Q: What does ML-DFT (r2SCAN) give for cubic dipotassium monoxide (space group #224)?
A: The effective mass (holes) is 4.4 m₀.

Task: estimate the ML-r2SCAN+U+rVV10 result for K2Hg2NiBr8 (space group P-1).
Answer: effective mass (holes) 3.4 m₀

Q: What does ML-r2SCAN+rVV10 give for triclinic Fr$_2$O$_4$S (space group #2)?
A: The effective mass (holes) is 11.3 m₀.

Q: What does ML-r2SCAN+U give for Mn2Be2Co4SbO18 (space group P-1)?
A: The effective mass (holes) is 6.0 m₀.

Q: What does ML-DFT (r2SCAN) give for triclinic Ge$_{11}$RuSi$_{12}$O$_{48}$ (space group #2)?
A: The effective mass (holes) is 19.7 m₀.

Task: estimate the ML-DFT (r2SCAN) result for rhombohedral BaZnCdIn$_4$O$_{11}$ (space group #160).
Answer: effective mass (holes) 5.5 m₀

Q: What does ML-DFT (r2SCAN) give for monoclinic TaCu$_3$Bi$_2$WO$_{10}$ (space group #9)?
A: The effective mass (holes) is 7.1 m₀.

Task: estimate the ML-DFT (r2SCAN) result for monoclinic Sr$_7$Mo$_4$O$_{19}$ (space group #12).
Answer: effective mass (holes) 5.8 m₀

Q: What does ML-r2SCAN+rVV10 give for KCaGdBr6 (space group P-31c)?
A: The effective mass (holes) is 4.6 m₀.

Q: What does ML-DFT (r2SCAN) give for Mg4PbS5 (space group I4/mmm)?
A: The effective mass (holes) is 0.264 m₀.

Task: estimate the ML-r2SCAN+rVV10 result for orthorhombic potassium tetrachlorogallate (space group #52).
Answer: effective mass (holes) 6.4 m₀

Q: What does ML-r2SCAN+rVV10 give for triclinic C$_{40}$H$_{32}$N$_2$O$_4$ (space group #2)?
A: The effective mass (holes) is 8.2 m₀.

Q: What does ML-DFT (r2SCAN) give for orthorhombic Y$_4$Os$_3$SO$_{15}$ (space group #43)?
A: The effective mass (holes) is 8.7 m₀.

Task: estimate the ML-DFT (r2SCAN) result for BeTlSi4Pd3O13 (space group P-1).
Answer: effective mass (holes) 9.4 m₀

Task: estimate the ML-DFT (r2SCAN) result for monoclinic LiPr(SeO$_4$)$_2$ (space group #14).
Answer: effective mass (holes) 8.0 m₀

Task: estimate the ML-r2SCAN+U result for NaNiPO4 (space group I41/a).
Answer: effective mass (holes) 7.4 m₀

Task: estimate the ML-DFT (r2SCAN) result for LiY8Cu3P4O8 (space group P63mc).
Answer: effective mass (holes) 0.54 m₀

Task: estimate the ML-DFT (r2SCAN) result for NaCu(SeO4)F (space group C2/c).
Answer: effective mass (holes) 10.3 m₀

Task: estimate the ML-DFT (r2SCAN) result for tetragonal Na$_4$UO$_2$(PO$_4$)$_2$ (space group #137).
Answer: effective mass (holes) 11.2 m₀

Task: estimate the ML-DFT (r2SCAN) result for monoclinic Au$_2$(O$_2$)F$_6$ (space group #5).
Answer: effective mass (holes) 4.2 m₀

Task: estimate the ML-DFT (r2SCAN) result for Gd8Lu7CrO24 (space group P-1).
Answer: effective mass (holes) 11.4 m₀

Q: What does ML-DFT (r2SCAN) give for Co3VSe2S2 (space group Cmm2)?
A: The effective mass (holes) is 3.17 m₀.

Q: What does ML-DFT (r2SCAN) give for TlNbSc2NaK3O9 (space group P-1)?
A: The effective mass (holes) is 4.0 m₀.

Task: estimate the ML-r2SCAN+U result for BaCrO(H2PO4)(PO4)·H2O (space group P21/c).
Answer: effective mass (holes) 14.5 m₀

Task: estimate the ML-DFT (r2SCAN) result for monoclinic Lu$_3$AlSi$_6$Bi$_4$O$_{24}$ (space group #9).
Answer: effective mass (holes) 5.8 m₀

Task: estimate the ML-r2SCAN+U result for orthorhombic Cu$_2$MgO$_4$ (space group #62).
Answer: effective mass (holes) 3.6 m₀

Task: estimate the ML-DFT (r2SCAN) result for monoclinic Sr$_6$PN$_2$F$_3$ (space group #12).
Answer: effective mass (holes) 7.0 m₀

Task: estimate the ML-r2SCAN+U result for monoclinic BiCrGeO$_5$ (space group #15).
Answer: effective mass (holes) 3.7 m₀

Task: estimate the ML-r2SCAN+rVV10 result for triclinic Mg$_{10}$ZrSe$_2$S$_{10}$ (space group #1).
Answer: effective mass (holes) 1.46 m₀

Q: What does ML-DFT (r2SCAN) give for cubic LiVF$_6$ (space group #225)?
A: The effective mass (holes) is 5.7 m₀.

Q: What does ML-r2SCAN+rVV10 give for ULi2Cs2Se4 (space group #12)?
A: The effective mass (holes) is 4.2 m₀.

Task: estimate the ML-DFT (r2SCAN) result for Sr2LiIO6 (space group Cm).
Answer: effective mass (holes) 3.05 m₀